Learned estimates of DFT results for known or invented materials (not first-principles results)

| Compound | Symmetry | Method | Room-temperature resistivity [micro-ohm cm] |
|---|---|---|---|
| tetragonal Sr₄Ac₂SnPt₂O₂ | I4/mmm | ML-PBEsol + SOC | 64 |
| Ba3SrB8Ir2Pd6 | R3m | ML-PBEsol + SOC | 54 |
| trigonal Nb₁₀Si₆C | P-31m | ML-r²SCAN | 45.9 |
| trigonal Tb₃Ni₆Al₂ | P3 | ML-r²SCAN | 84 |
| monoclinic Ho₂CrGe₆ | C2/m | ML-r²SCAN | 77 |
| Se2Mg17 | R-3m | ML-r²SCAN | 16.7 |
| orthorhombic Ni₅Al₃ | Cmmm | ML-r²SCAN | 11.5 |
| tetragonal Ce₈DyZr₅N₁₂ | I4/m | ML-r²SCAN | 48 |
| tetragonal EuAl₁₂Zn₂NiGe₂ | P4/mbm | ML-GGA-PBEsol | 24.1 |
| triclinic La₃RuSn | P-1 | ML-GGA-PBEsol | 201 |
| tetragonal Sb₂Te | P4/nmm | ML-r²SCAN | 25.5 |
| cubic V₃As | Pm-3n | ML-GGA-PBEsol | 63 |
| rhombohedral Dy₂Zr₆Ti₅V₂N₁₂ | R-3m | ML-r²SCAN | 59 |
| hexagonal TeSb | P6₃/mmc | ML-GGA-PBEsol | 25.5 |
| tetragonal MoAg₄ | I4/m | ML-r²SCAN | 13.7 |
| hexagonal ruthenium monosilicide | P6₃/mcm | ML-PBEsol + SOC | 19.2 |
| Nb4NiSi | P4/mcc | ML-r²SCAN | 95 |
| trigonal Ba₃Ga₂Ru₃ | P-3m1 | ML-r²SCAN | 102 |
| monoclinic Ba₆Pt₂As | C2/m | ML-r²SCAN | 72 |
| Ti17Si3SnC12 | P42/mmc | ML-r²SCAN | 45.0 |
| tetragonal ordered TiAl₀.₂₅Ga₀.₇₅ | P4/mmm | ML-GGA-PBEsol | 19.6 |
| tetragonal NbAs₄ | P4/mbm | ML-r²SCAN | 71 |
| Mo2Ga2C | P63/mmc | ML-r²SCAN | 27.4 |
| hexagonal CsSr₂ | P6₃/mmc | ML-r²SCAN | 46.0 |
| hexagonal Tb₂MgCu₆Ca₉ | P6/mmm | ML-r²SCAN | 56 |
| tetragonal ScCoNiRh₃ | I4/mmm | ML-GGA-PBEsol | 18.5 |
| Nb8As3C2N3 | P-62m | ML-GGA-PBEsol | 32.6 |
| hexagonal BaRh₆Bi₄ | P-6m2 | ML-r²SCAN | 55 |
| Pd2Ga2Al | P-3m1 | ML-r²SCAN | 8.6 |
| GdFeHf | P4/nmm | ML-GGA-PBEsol | 53 |
| Sc5AsSe5 | C2/m | ML-GGA-PBEsol | 25.7 |
| BaPdBiSb | Cmcm | ML-r²SCAN | 42.4 |